Machine-learning estimates, not calculations

[surrogate r²SCAN+rVV10] CoB (001) [Pnma] grown on Ti₆Ge₅ (010) [Ibam]: work of separation = 3.48 J/m²
[surrogate r²SCAN+rVV10] Ta-ended TaB₂ (0001)/Li (110) interface (remark: this method has passed no lab check, and failed one on pairs that react): work of separation = 2.42 J/m²
[surrogate r²SCAN+rVV10] P-421c Pd4S(110) on Pnma PdGe(011): work of separation = 3.2 J/m²
[surrogate r²SCAN+rVV10] YP (100) [Fm-3m] grown on MgSb₂O₆ (100) [P4₂/mnm] (remark: this method failed a lab check: work of separation): work of separation = 1.35 J/m²